These calculated values have been blurred a little, so none is exact.

Within the approximate r2SCAN approximation, the transition level above valence band (+1/0) for a lithium atom occupying a magnesium lattice site complexed with a vacancy on the magnesium sublattice in rock-salt MgO (remark: the host may rearrange around Li_Mg–v_Mg(+1)) takes the value about -0.1 eV.
The entry for F on O's site next to S on O's site in monoclinic HfO2 (P21/c) (remark: a level of F_O–S_O may be missing) records the approximate PBE0 transition level above valence band (+3/+1) as about 2.20 eV.
Approximate HSE06 | a zinc atom occupying a tin lattice site in tetragonal rutile SnO2 | transition level above valence band (0/-1) | about 1.20 eV
For reference, the approximate PBE0 transition level above valence band (+2/+1) for a zinc atom occupying an aluminum lattice site complexed with a hydrogen interstitial in sapphire (Al2O3) is 1.20 eV.
